Si with an amorphous Mg0.6Hf0.4O1.4 overlayer by ML-r2SCAN with hybrid band edges (remark: a learned potential made the glass; this method failed a lab check) => electron barrier 1.61 eV
Rb2Pt3SnTe6 (space group R-3m) by ML-r²SCAN => estimated band gap 0.36 eV
Y4MgRh3O12 (space group P-1) by ML-r²SCAN => bulk modulus 189 GPa
amorphous 91Ga2O3–9Al2O3 (mol%) by ML-r²SCAN (remark: a learned potential made the glass) => estimated gap with tail states 3.18 eV